# ML estimates for real and hypothetical materials (not simulated directly)

When AgCu₂PS₄(010) grown on Ge(110) is calculated with ML-r2SCAN+rVV10 with HSE06 band edges, the VBO (AgCu₂PS₄ relative to Ge) is -1.17 eV.
We ran ML-r2SCAN+rVV10 with HSE06 band edges on CdF₂(111) grown on Rb₂Se(110) and found that its VBO (CdF₂ relative to Rb₂Se) is -4.03 eV.
We ran ML-r2SCAN+rVV10 with HSE06 band edges on ZnCN₂(110) grown on TeO₂(100) and found that its VBO (ZnCN₂ relative to TeO₂) is 0.19 eV.
We ran ML-r2SCAN+rVV10 with HSE06 band edges on cubic BN(110) grown on AlGaAs₂(112) [zincblende (110)] and found that its VBO (BN relative to AlGaAs₂) is -2.44 eV.
We ran ML-r2SCAN+rVV10 with HSE06 band edges on Ge₂ON₂(110) grown on Na₂S₅(110) and found that its VBO (Ge₂ON₂ relative to Na₂S₅) is -1.51 eV.
When Bi₂O₃(010) grown on ScPO₄(110) is calculated with ML-r2SCAN+rVV10 with HSE06 band edges, the VBO (Bi₂O₃ relative to ScPO₄) is 2.01 eV.
When SiC(110) [F-43m] grown on Ba₂In₂O₅(100) is calculated with ML-r2SCAN+rVV10 with HSE06 band edges, the VBO (SiC relative to Ba₂In₂O₅) is -0.24 eV.
When MgH₂(110) grown on FeP₂(010) is calculated with ML-r2SCAN+rVV10 with HSE06 band edges, the VBO (MgH₂ relative to FeP₂) is -1.81 eV.
We ran ML-r2SCAN+rVV10 with HSE06 band edges on LiAlGe(110) grown on Cu₂SiSe₃(010) and found that its VBO (LiAlGe relative to Cu₂SiSe₃) is 0.85 eV.
We ran ML-r2SCAN+rVV10 with HSE06 band edges on InGaP₂(100) [zincblende (110)] grown on Cu₂ZnGeS₄(001) and found that its VBO (InGaP₂ relative to Cu₂ZnGeS₄) is -0.15 eV.
When PtAs₂(110) grown on Sr₂TiO₄(001) is calculated with ML-r2SCAN+rVV10 with HSE06 band edges, the VBO (PtAs₂ relative to Sr₂TiO₄) is 2.28 eV.
We ran ML-r2SCAN+rVV10 with HSE06 band edges on Nd₂O₃(01-11) grown on 4H SiC(11-20) (remark: 4f levels left out) and found that its VBO (Nd₂O₃ relative to SiC) is -2.41 eV.